# A fitted model's guesses

Q: What does ML-HSE give for CaLa4O2N3 (space group P1, triclinic)?
A: The estimated energy band gap is 0.0 eV.

Q: What does ML-r²SCAN give for AlGaN2(0001) with a RhTe overlayer?
A: The interfacial energy per unit area (γ_int) is 1.5 J/m2.

Q: What does ML-r2SCAN+rVV10 give for ZnNH (space group P4/nmm, tetragonal) (temperature: 300)?
A: The isotopically pure average lattice thermal conductivity at room temperature (r2SCAN, BTE) is 12 W/m·K.

Task: estimate the ML-r2SCAN+rVV10 result for NaBr(100) on a Ba2OTe(001) substrate (remark: this method failed a lab check).
Answer: interfacial work of separation 0.3 J/m2

Q: What does ML-r2SCAN with HSE06's shift give for amorphous Ge62Te23Se15 (remark: a learned potential made the glass; this method failed a lab check)?
A: The estimated optical band gap E_g from the Tauc plot is 0.4 eV.

Q: What does ML-r²SCAN give for TiNi6Au2 (space group Pmc21, orthorhombic)?
A: The formation enthalpy is -0.1 eV atom⁻¹.

Task: estimate the ML-r²SCAN result for As and Ta on each other's sites in TaAs2 (space group I4/mmm) (charge: 0).
Answer: close anti-site pair energy 4.0 eV

Task: estimate the ML-r²SCAN result for a Ti3Cd gate on amorphous ZrO2 (remark: a learned potential made the glass; this method failed a lab check).
Answer: effective workfunction Φ_eff 3.7 eV

Q: What does ML-r2SCAN+rVV10 give for amorphous 42.7Ga2O3-28.2In2O3-29.1WO3 (mol%) (remark: a learned potential made the glass)?
A: The energy of formation is -2.0 eV atom⁻¹.

Q: What does ML-r²SCAN give for Pr2O2S (space group P-3m1, trigonal)?
A: The B_0 is 112 GPa.

Task: estimate the ML-r2SCAN+rVV10 result for amorphous 50.4Ta2O5-26.5P2O5-23PbO (mol%) (remark: a learned potential made the glass).
Answer: energy of formation -2.7 eV atom⁻¹

Q: What does ML-r²SCAN give for SrAg2As2 (space group P4/nmm, tetragonal)?
A: The ħω_p is 4.4 eV.